Machine-learning estimates, not calculations

formula & method & remark & W_sep [J/m2] \\
\hline
tetragonal TiAlN2(001) [rock salt (100)] on hexagonal YB2(10-10) & ML-estimated r²SCAN+rVV10 & - & 3.4 \\
hexagonal Pt2Ge(10-11) on tetragonal Hf2Si(001) & ML-estimated r²SCAN+rVV10 & - & 5 \\
tetragonal TaO2(101) on orthorhombic Co2Si(001) & ML-estimated r²SCAN+rVV10 & - & 2.9 \\
Pnma BaCO3(001) on P-62m SrAs(10-10) & ML-estimated r²SCAN+rVV10 & - & 0.8 \\
tetragonal TiAl3(101) on hexagonal CaAgAs(0001) & ML-estimated r²SCAN+rVV10 & this method failed a lab check: work of separation & 1.4 \\
cubic LiBr(100) on tetragonal WO3(001) & ML-estimated r²SCAN+rVV10 & - & 0.3 \\
cubic FeCo(110) on tetragonal GeO2(110) & ML-estimated r²SCAN+rVV10 & this method failed a lab check: work of separation & 1.5 \\
spinel Mg2GeO4(110) on cubic ScF3(110) & ML-estimated r²SCAN+rVV10 & - & 2.6 \\